Machine-learning estimates, not calculations

The Zr–Ag complex (Zr_Al–Ag_Al) in α-Al2O3 [No. 167] was studied in ML-predicted HSE (remark: shallow levels aren't counted), where its (2−/3−) triple acceptor level above the valence band equals 7.98 eV.
Within surrogate HSE, Ag on C's site next to Ga on C's site in 4H-SiC [P63mc] (remark: shallow levels aren't counted) is found to have a (0/−) acceptor level above the valence band of 1.54 eV.